However they are worded, all statements below give machine-learned estimates of the named method's results, not calculations or measurements. Some random noise has been added.

What does ML-estimated DFT-r2SCAN give for the interfacial segregation energy of interstitial Fe located at the Si(110)/CoSi boundary (remark: an idealized interface)? -2.7 eV.
For a single S interstitial at the interface between CaGe and SiGe(100) (remark: an idealized interface), the bulk-to-interface transfer energy (dopant energy at the best interface site minus that in the semiconductor) at the ML-estimated DFT-r2SCAN level of theory is -3.44 eV.
For the interface segregation energy (lowest-energy interface site minus semiconductor bulk site) for Bi substituting for Ge where Ir2Si (Co2Si type) meets Ge(100) (remark: an idealized interface), the ML-estimated DFT-r2SCAN value is -1.9 eV.
We consider Ni3Ge on Ge(111) with Si substituting for Ge at the interface (remark: an idealized interface), for which the ML-estimated DFT-r2SCAN segregation energy (minimum dopant energy over interface sites minus its energy within the semiconductor) is -0.6 eV.
Here the segregation energy (negative when the best interface site is more stable than a site inside the semiconductor) for an interface between a-Sc2O3 and Si3Ge(001) containing Na at an interstitial site (remark: an idealized interface; a learned potential made the glass) is given by ML-estimated DFT-r2SCAN as about -3.1 eV.
Based on ML-estimated DFT-r2SCAN, the segregation energy (negative when the best interface site is more stable than a site inside the semiconductor) for an extra Hf atom between lattice sites at an interface site in the WGe2/Si(100) stack (remark: an idealized interface) is estimated at -2.86 eV.
Modelling the Ga_Si substitutional defect where Pt2Si meets Si(110) (remark: an idealized interface) with ML-estimated DFT-r2SCAN, one finds that the best-site segregation energy (interface minus semiconductor interior) is -0.7 eV.
The short answer is that the ML-estimated DFT-r2SCAN segregation energy for N substituting for Si at the buried interface of NiB (relaxed from COD 9008947)-covered Si(110) (remark: an idealized interface) is -2.8 eV.
Our ML-estimated DFT-r2SCAN estimate of the interface segregation energy (lowest-energy interface site minus semiconductor bulk site) for an extra Hf atom between lattice sites at the buried interface of ScPt (relaxed from COD 1523662)-covered Si(111) (remark: an idealized interface) is -2.6 eV.
With ML-estimated DFT-r2SCAN, the segregation energy (dopant energy at the best interface site minus that inside the semiconductor) for a substitutional N atom at the interface of Si(110) with an overlayer of TiPt3 (relaxed from COD 1539263) (remark: an idealized interface) is -2.5 eV.
Method: ML-estimated DFT-r2SCAN; property: bulk-to-interface segregation energy; structure: substitutional As in the interfacial region of Yb (fcc)/SiGe(100) (remark: an idealized interface); value: about -2.24 eV.
The solute segregation energy (energy with the dopant at its preferred interface site less that with it in the semiconductor) obtained with ML-estimated DFT-r2SCAN for one Nb atom in an interstitial position in the interfacial region of YZn3/Si(110) (remark: an idealized interface) is -1.9 eV.
For Ta2Si on SiGe(100) with Ag at an interstitial site at the interface (remark: an idealized interface), ML-estimated DFT-r2SCAN gives the interface segregation energy as -2.07 eV.
